Estimates for ideal, clean interfaces

surrogate r²SCAN+rVV10 run on NiAl(110) (Pm-3m)/Na4OI2(001) (I4/mmm) junction (remark: this method failed a lab check: work of separation) finished: ideal work of separation (W_sep) = 0.34 J/m^2
surrogate r²SCAN+rVV10 run on LaTaO4(100) (P2_1/c)/PbSe(110) (Fm-3m) junction finished: ideal work of separation (W_sep) = 0.58 J/m^2
surrogate r²SCAN+rVV10 run on AlAs(110) (F-43m)/LaCuOS(001) (P4/nmm) junction finished: ideal work of separation (W_sep) = 1.3 J/m^2
surrogate r²SCAN+rVV10 run on V3B2(100) (P4/mbm)/La(100) (Fm-3m) junction finished: ideal work of separation (W_sep) = 3.13 J/m^2
surrogate r²SCAN+rVV10 run on ZrPtGe(001) (Pnma)/HfTe5(010) (Cmcm) junction finished: ideal work of separation (W_sep) = 1.2 J/m^2
surrogate r²SCAN+rVV10 run on PtAl(100) (P2_13)/Rh(100) (Fm-3m) junction finished: ideal work of separation (W_sep) = 3.84 J/m^2
surrogate r²SCAN+rVV10 run on ZrN(100) (Fm-3m)/Y2Ge2O7(001) (P4_32_12) junction (remark: this method failed a lab check: work of separation) finished: ideal work of separation (W_sep) = 1.79 J/m^2
surrogate r²SCAN+rVV10 run on TiAl3(112) (I4/mmm)/Nb2AlC(0001) (P6_3/mmc) junction finished: ideal work of separation (W_sep) = 4.21 J/m^2
surrogate r²SCAN+rVV10 run on MnF2(110) (P4_2/mnm)/Rb2PtCl6(110) (Fm-3m) junction finished: ideal work of separation (W_sep) = 0.36 J/m^2
surrogate r²SCAN+rVV10 run on SrMg(110) (Pm-3m)/Ba2MgWO6(110) (Fm-3m) junction (remark: this method failed a lab check: work of separation) finished: ideal work of separation (W_sep) = 1.82 J/m^2
surrogate r²SCAN+rVV10 run on Ta(100) (Im-3m)/NbIr3(111) (Pm-3m) junction finished: ideal work of separation (W_sep) = 5.09 J/m^2
surrogate r²SCAN+rVV10 run on CaHCl(001) (P4/nmm)/Na2PtO2(001) (Immm) junction finished: ideal work of separation (W_sep) = 0.24 J/m^2
surrogate r²SCAN+rVV10 run on Hf(10-10) (P6_3/mmc)/RhF3(01-12) (R-3c) junction (remark: this method failed a lab check: work of separation) finished: ideal work of separation (W_sep) = 4.61 J/m^2
surrogate r²SCAN+rVV10 run on Mg(0001) on Bi2O3(010) (bismite structure) (remark: this method failed a lab check: a work of adhesion's change between two substrates) finished: separation work = 0.68 J/m^2
surrogate r²SCAN+rVV10 run on Fm-3m YSb(100) on R3m GeTe(11-20) (remark: this method failed a lab check: work of separation) finished: ideal work of separation (W_sep) = 0.76 J/m^2
surrogate r²SCAN+rVV10 run on Ru(0001) (P6_3/mmc)/TiO2(101) (I4_1/amd) junction (remark: this method failed a lab check: work of separation) finished: ideal work of separation (W_sep) = 1.33 J/m^2
surrogate r²SCAN+rVV10 run on Ta3B2(110) (P4/mbm)/GaP(110) (F-43m) junction (remark: this method failed a lab check: work of separation) finished: ideal work of separation (W_sep) = 2.88 J/m^2
surrogate r²SCAN+rVV10 run on Cu(111) (Fm-3m)/PbTi3O7(001) (P2_1/m) junction (remark: this method failed a lab check: work of separation) finished: ideal work of separation (W_sep) = 1.05 J/m^2
surrogate r²SCAN+rVV10 run on CrB4(101) (Pnnm)/SnO2(100) (P4_2/mnm) junction (remark: this method failed a lab check: work of separation) finished: ideal work of separation (W_sep) = 2.14 J/m^2
surrogate r²SCAN+rVV10 run on Ta(110) on Al-ended V2AlC(0001) (211 MAX structure) (remark: this method has passed no lab check, and failed one on pairs that react) finished: separation work = 4 J/m^2
surrogate r²SCAN+rVV10 run on Pnma TiSi(110) on Pm-3m SrMg(110) finished: ideal work of separation (W_sep) = 1.76 J/m^2
surrogate r²SCAN+rVV10 run on CoSn2(100) (I4/mcm)/PrHg(111) (Pm-3m) junction finished: ideal work of separation (W_sep) = 2.25 J/m^2
surrogate r²SCAN+rVV10 run on TiN(001) on B-ended VB2(0001) (aluminium diboride structure) (remark: this method has passed no lab check, and failed one on pairs that react) finished: separation work = 2.61 J/m^2
surrogate r²SCAN+rVV10 run on Fm-3m VN(100) on Fm-3m ThP(100) finished: ideal work of separation (W_sep) = 1.43 J/m^2
surrogate r²SCAN+rVV10 run on NbTe2(20-1) (C2/m)/Mg(0001) (P6_3/mmc) junction finished: ideal work of separation (W_sep) = 0.82 J/m^2
surrogate r²SCAN+rVV10 run on Hf5Si3(0001) (P6_3/mcm)/Pt(100) (Fm-3m) junction finished: ideal work of separation (W_sep) = 6.39 J/m^2
surrogate r²SCAN+rVV10 run on Ti-terminated 211 MAX-type Ti2SnC(0001) with an In(101) overlayer (remark: this method has passed no lab check, and failed one on pairs that react) finished: separation work = 3.13 J/m^2
surrogate r²SCAN+rVV10 run on YCu5(11-21) (P6/mmm)/TiB(210) (Pnma) junction finished: ideal work of separation (W_sep) = 3.58 J/m^2
surrogate r²SCAN+rVV10 run on Fm-3m PrH2(111) on Fm-3m LiH(100) (remark: this method failed a lab check: work of separation) finished: ideal work of separation (W_sep) = 0.41 J/m^2
surrogate r²SCAN+rVV10 run on CuAlO2(01-12) (R-3m)/TiNiSn(110) (F-43m) junction finished: ideal work of separation (W_sep) = 1.76 J/m^2
surrogate r²SCAN+rVV10 run on Pnma BaCl2(100) on F-43m BAs(100) finished: ideal work of separation (W_sep) = 0.7 J/m^2
surrogate r²SCAN+rVV10 run on P-4m2 AlInAs2(112) [zincblende (110)] on Fm-3m Rb2Se(110) finished: ideal work of separation (W_sep) = 0.64 J/m^2